ML-r2SCAN+rVV10 gives a-Si0.91Al0.09OxNy (N/(N+O) = 0.85) (remark: a learned potential made the glass) an elastic modulus (E) of 235 GPa.